ML estimates for possibly hypothetical materials.

| compound | symmetry | case | theory | remark | result |
|---|---|---|---|---|---|
| a-SiO2/(Ge,Ga)O_x/a-HfO2 (Ge:Ga = 75:25 in the interlayer) | - | - | ML-r2SCAN | a learned potential made the glass; this method failed a lab check; the HfO2 is largely crystalline | ΔVt -0.01 V |
| Er2MgSe4 | Pnma | - | ML-r2SCAN | - | ε_∞ (r2SCAN) 5.7 |
| hexagonal Zr (10-11) contact to orthorhombic Ag5SbS4 (110) | - | - | ML-r2SCAN+rVV10 with HSE06 band edges | this method failed a lab check | Schottky barrier Φ_n 0.5 eV |
| Ir24Ge2O3 | P-1 | neutral O monovacancy (V_{O}), O-rich limit | ML-r2SCAN | - | formation energy E_f 1.3 eV |
| Au5Bi | Cmmm | - | ML-r2SCAN | - | ω_p 5.9 eV |
| cubic YPt3 (110) contact to orthorhombic V2MoO8 (010) | - | - | ML-r2SCAN+rVV10 with HSE06 band edges | this method failed a lab check | Schottky barrier Φ_n -0.1 eV |
| SbGe | R-3m | - | ML-r2SCAN+rVV10 | - | formation energy 0.1 eV/atom |
| cubic AlAs (111)A with an α-BaCu2S2 (101) overlayer | - | - | ML-r2SCAN+rVV10 | this method failed a lab check | ideal work of separation (W_sep) 1.2 J/m2 |
| Al0.3125In0.6875As/Cd0.4375Mg0.5625S0.4375Se0.5625 heterojunction grown on InP(001) | - | - | ML-HSE06+SOC | this method failed a lab check | valence band lineup (In0.6875Al0.3125As measured from Cd0.4375Mg0.5625S0.4375Se0.5625) 1.4 eV |
| amorphous P81Fe19 oxide | - | - | ML-r2SCAN+rVV10 | a learned potential made the glass | density (d) 2.9 g/cc |
| a-Al2O3-SiO2-MgO (molar ratio 34.2:37.6:28.2) | - | - | an ML model of a learned potential | - | mass per unit volume 2.7 g/cc |
| monoclinic LaNbO4 (22-1) deposited on hexagonal InN (10-10) | - | - | ML-r2SCAN+rVV10 with HSE06 band edges | - | valence band lineup (LaNbO4 measured from InN) -1.9 eV |
| MgZnSi2As4 | I-4 | (100) surface | ML-RPBE | - | energy of adsorption of CO (GGA-RPBE) -0.4 eV |
| LiBTe2 | I-42d | - | ML-r2SCAN+rVV10 | without LO-TO splitting | top zone-centre optical mode 555 cm^-1 |
| a-Al2O3-SiO2-La2O3 (molar ratio 28.5:54:17.5) | - | - | ML-r2SCAN | a learned potential made the glass | energy of formation (E_form) -3.2 eV/atom |
| Y4Th2Ga2SiIr3 | P-6m2 | (11-22) surface | ML-r2SCAN | - | surface energy 1.2 J/m2 |
| GaP0.375As0.625/AlSb0.4375As0.5625 heterojunction grown on InP(001) | - | - | ML-HSE06+SOC | this method failed a lab check | valence band lineup (GaAs0.625P0.375 measured from AlAs0.5625Sb0.4375) 0.2 eV |
| Y3GeS2 | P-3m1 | - | ML-HSE06 | - | estimated bandgap 0.0 eV |
| Be3Al2WO9 | P-3m1 | - | ML-HSE06 | - | estimated bandgap 3.6 eV |
| TaVO5 | P21/c | O vacancy, in the growth that favours it most | ML-r2SCAN with HSE06 band edges | further charges may be stable | defect formation enthalpy with the Fermi energy at midgap -0.5 eV |
| WSi2N4 monolayer/Ta (110) interface | - | - | ML-r2SCAN+rVV10 with HSE06 band edges | this method failed a lab check | Schottky barrier Φ_n 1.3 eV |
| Sr2BNbO6 | Fm-3m | O vacancy (V_{O}) diffusion, ion charge: -2, path: the easiest | ML-r2SCAN on a learned potential's paths | - | migration energy ΔE_m 0.7 eV |
| ScAl3 contact to GaSb (110) | - | - | ML-r2SCAN | - | γ_int 0.8 J/m2 |
| LiCd2AlTe4 | I-4 | - | ML-r2SCAN | - | shear modulus 14 GPa |
| Ta4ZnC2As | P-6m2 | - | ML-r2SCAN | - | resistivity ρ at 300 K 31 micro-ohm cm |
| TeTi2O6 | P3c1 | - | ML-r2SCAN | without LO-TO splitting | top zone-centre optical mode 818 cm^-1 |
| Sr2CrN3 | P-1 | P at the N position (P_{N}) | ML-r2SCAN with HSE06 band edges | further charges may be stable | (+/0) donor level above the valence band 0.4 eV |
| Ca6Nb2Zn6CrSi15 | P42/mcm | - | ML-r2SCAN | - | ω_p 2.8 eV |
| Aea2 Si2CN4(100) on F-43m SiGe(110) | - | - | ML-r2SCAN+rVV10 with HSE06 band edges | - | valence band lineup (Si2CN4 measured from SiGe) -2.5 eV |
| CaLaZr2Ge2 | P3 | - | ML-r2SCAN+rVV10 | - | formation energy -0.7 eV/atom |
| Ba3Al2 | Immm | - | ML-r2SCAN | - | shear modulus 11 GPa |
| film of Ba (110) on O-terminated PdCoO2 (0001) | - | - | ML-r2SCAN+rVV10 | this method failed a lab check | separation work 3.5 J/m2 |